Estimates, from a fitted model

Reminder to self: ML-estimated hardness of V<sub>2.66</sub>Ni<sub>2</sub>Sn<sub>0.34</sub> = 2.4 GPa.